La2Nb2Co4O15 (C2/c, No. 15) was studied in ML-r2SCAN+U, where its bulk modulus equals 173 GPa.

Within ML-r2SCAN, the Mg2RhTaO6 (110) surface (C2/m, No. 12) is found to have a surface energy of 1.44 J/m².

AlP/GaAs1−xPx (x = 0.375) on a (001) GaAs substrate was studied in ML-HSE06+SOC (remark: this method failed a lab check), where its hole barrier from the first layer into the second equals -0.81 eV.

Within ML-r2SCAN, ScMnPdGa (F-43m, No. 216) is found to have a plasma frequency of 4.10 eV.

amorphous Dy1O1.09N0.27 on 4H-SiC was studied in ML-r2SCAN with hybrid band edges (remark: a learned potential made the glass; this method failed a lab check; 4f levels left out), where its electron barrier equals -0.30 eV.

Within ML-r2SCAN, rubidium metatitanate (Cmce, No. 64) is found to have a formation energy of -2.61 eV per atom.

Within ML-r2SCAN+rVV10 with HSE06 band edges, Tl on the S site (Tl_S) in TlC3H2S (P-1, No. 2) (at the chemical potential limit most favorable to the defect) (remark: further charges may be stable) is found to have a formation energy with Fermi level in mid gap of 1.77 eV.

Within ML-r2SCAN+rVV10, TiSi-terminated Mn5Si3-type Ti5Si3(10−11) covered by In(101) (remark: this method failed a lab check) is found to have a work of separation of 2.05 J/m².